Surrogate-model predictions

Formula, Symmetry, Case, Method, Result
diamond cubic silicon, -, iron interstitial defect adjacent to an iron interstitial defect, ML-predicted HSE06, "pairing energy (neutral defects, energy released on pairing) 0.35 eV"
4H-silicon carbide, P63mc, iodine dopant on a carbon site adjacent to a fluorine dopant on a carbon site, ML-estimated HSE06, "pairing energy (Fermi energy at mid-gap, energy released on pairing) 0.53 eV"